Estimates, from a fitted model

# ML-estimated linear thermal expansion coefficient [10⁻⁶/K]
Pd(ReO4)2, 18.0
YV4HO12, 6.9
DyHg3Rh3, 12.8
Fd-3m Gd2Ti2Se7, 13.8
Nd0.92Ce0.08, 12.2
Fe0.75Zr0.25, 10.4
CeB2Rh2N, 8.1
Nb7P, 7.6
Rb5Ta5S12, 17.8
Rb6Gd2Cd3SiO11, 15.5
Sr4V3BiN10, 10.9
CuGe2Mo3, 9.3
F-43m TiPtPd, 11.1
Ca2CdO3, 12.8
Ba5Ga6O14, 8.6
NaPSe2F2, 26.9